A fitted model's guesses (not simulated directly):

- Cs4AgF (space group Cmcm): ML-r²SCAN+rVV10 formation enthalpy -0.84 eV/atom
- Mg(BrO3)2·2H2O (space group P21/c): ML-r²SCAN+rVV10 (remark: without LO-TO splitting) ω_max(Γ) 3671 cm-1